Estimates only: a machine-learned model predicted what each named method would give, and no value below is a calculation or measurement. Some random noise has been added.

Note on a vacancy decorated with one Mg on adjacent substitutional sites in Ge with one Li atom in an interstitial position attached (remark: all defects neutral): interstitial trapping energy with ML-predicted HSE06 is about 1.8 eV.
ML-predicted HSE06 interstitial trapping energy (energy before capture minus energy after, neutral charge states throughout) for an extra Pt atom between lattice sites attached to a monovacancy with two Al substituted in its first shell in Si (Fd-3m): 4.4 eV.
Going by ML-predicted HSE06, the defect-defect binding energy for Ge substituting for Si directly beside Pt at an interstitial site in Si (remark: all defects neutral) should be -0.1 eV.
For a cluster of two Be substituted next to a vacancy in Ge (Fd-3m), the ML-predicted HSE06 total association energy (energy released when the vacancy and all dopants come together, all species neutral) is 1.4 eV.
Entry for the Co interstitial held at the AlV complex in silicon (remark: all defects neutral): ML-predicted HSE06 incremental interstitial binding energy = about 3.08 eV.
Q: What is the ML-predicted HSE06 pairing energy (isolated neutral defects minus neutral pair, positive if bound) for an extra Ag atom between lattice sites and the F-on-Ge substitution side by side in Ge (Fd-3m)? A: 2.2 eV.
Checked the ML-predicted HSE06 pairing energy (isolated neutral defects minus neutral pair, positive if bound) for Se at a site normally held by Ge adjacent to Pt on the Ge sublattice in SiGe (F-43m) and got 1.6 eV.
If ML-predicted HSE06 is used for the Al_i defect and substitutional Cr on the Si site in adjacent positions in the Si lattice, the resulting neutral-pair binding energy is about 3.8 eV.
With the ML-predicted HSE06 functional, the neutral-interstitial binding energy for one F atom in an interstitial position trapped by a vacant site bordered by one Sn in substitutional positions in germanium works out to about 1.7 eV.
The ML-predicted HSE06 interstitial trapping energy (energy before capture minus energy after, neutral charge states throughout) for Pd at an interstitial site bound to a vacant site bordered by three S in substitutional positions in germanium is about 2.2 eV.
Density functional theory with ML-predicted HSE06 puts the binding energy (cost of moving the two defects far apart, all species neutral) for a defect pair in Si (Fd-3m) with substitutional Cl next to substitutional Fe at 2.1 eV.
The table lists the ML-predicted HSE06 defect-pair binding energy (all species neutral, positive for attraction) for a pair of adjacent defects in Ge (Fd-3m) comprising Se substituting for Ge and a single Hf interstitial as about 1.3 eV.
Modelling a pair of adjacent defects in germanium comprising the W_Ge substitutional defect and a single F interstitial with ML-predicted HSE06, one finds that the binding energy (drop in energy from two distant neutral defects to one neutral pair) is 1.6 eV.
The short answer is that the ML-predicted HSE06 pairwise binding energy for the nearest-neighbour pair of an extra Mn atom between lattice sites and a substitutional Mg atom in Ge (Fd-3m) (remark: all defects neutral) is about 1.9 eV.
Next is the vacancy-dopant cluster Be3GeV in silicon, where ML-predicted HSE06 puts the total neutral-cluster binding energy at about 5.0 eV.
